K4MgP14(10-1) [C2/c] was studied in ML-DFT (r2SCAN), where its surface energy per unit area equals 0.19 J m-2. Within ML-r²SCAN with hybrid band edges, amorphous Nd2Zn2O5 on a GaN substrate (remark: a learned potential made the glass; this method failed a lab check; 4f levels left out) is found to have an electron barrier height of 0.50 eV. rhombohedral RbLaS2(0001) grown on rhombohedral MgPdF6(0001) was studied in ML-r²SCAN+rVV10 with HSE06 band edges, where its band offset VBM(RbLaS2) − VBM(MgPdF6) equals 3.28 eV. Be3H9La [P-3m1] was studied in ML-DFT (r2SCAN), where its static relative permittivity equals 9.5. Within ML-DFT (r2SCAN), Ga5Ge2La4 [P2/m] is found to have a ΔEf of -0.74 eV atom⁻¹. Within ML-hybrid DFT (HSE06), Pt3Pd [I4/mmm] is found to have a predicted bandgap energy of 0.00 eV. Ge3Ru4V(110) [I4/mcm] was studied in ML-RPBE, where its RPBE-calculated hydrogen adsorption energy ΔE_H* equals -0.33 eV. Si23.3La13.4Al2.8O40N20.6 glass was studied in ML-r²SCAN+rVV10 (remark: a learned potential made the glass), where its formation energy E_f equals -2.62 eV atom⁻¹. Within ML-r²SCAN+rVV10, amorphous Tc64Si24Al12 oxide (remark: a learned potential made the glass) is found to have an E of 46.4 GPa. Within ML-r²SCAN with HSE06's shift, Al-Ti-O glass (cation ratio Al:Ti = 72:28) (remark: a learned potential made the glass; this method failed a lab check) is found to have a predicted Tauc gap energy ET of 4.32 eV. CuNi2V [Pmmm] was studied in ML-DFT (r2SCAN), where its K0 equals 204 GPa. Within ML-r²SCAN+rVV10 with HSE06 band edges, a film of rhombohedral Y2C(0001) on PuBr3-type DyCl3(001) (remark: this method failed a lab check; 4f levels left out) is found to have a Schottky barrier height for electrons of 0.28 eV.